1. KCl(100)/SiO2(001) (P4_12_12): ML-r2SCAN+rVV10 with HSE06 band edges valence-band edge of KCl above that of SiO2 1.5 eV